Estimates from a network trained on simulations.

crystal; space group; case; method; remark; result
tetragonal ZrAl₃(001) deposited on trigonal MgBr₂(0001), lattice match 2; -; -; ML-r2SCAN+rVV10; this method failed a lab check; work of interfacial separation 0.26 J m-2
O₄Sr₃Zn; P4̄3m, cubic; oxygen interstitial migration, path: the easiest; ML-r2SCAN+rVV10 on a learned potential's paths; -; migration barrier 1.00 eV
Cd₃Li₄Na₂Sn₃Te₁₂; P3, trigonal; -; ML-hybrid DFT (HSE06); -; estimated band-gap energy 1.67 eV
a-Ga₀.₉Be₀.₁O₁.₄₅ deposited on 4H-SiC; -; -; ML-r2SCAN with hybrid band edges; "a learned potential made the glass; this method failed a lab check"; conduction-band offset ΔE_c (Ga₀.₉Be₀.₁O₁.₄₅ minus 4H-SiC) -0.88 eV
HfO₂ (hafnium oxide); Pbcn, orthorhombic; (010) slab; ML-BEEF-vdW, on RPBE's structures; -; E_ads(H) from BEEF-vdW 0.99 eV
AlLiO₄Zn₂ (100); Cmmm, orthorhombic; -; ML-r2SCAN+rVV10; -; surface energy σ 1.16 J m-2
Ag₂CdS₂Se₂Si; C2, monoclinic; strontium replacing silver; ML-r2SCAN with HSE06 band edges; further charges may be stable; ε(+/0) − E_v 1.72 eV
MoN₄Sn₃; I4̄3m, cubic; -; ML-r2SCAN+rVV10; -; ΔE_f 0.05 eV atom⁻¹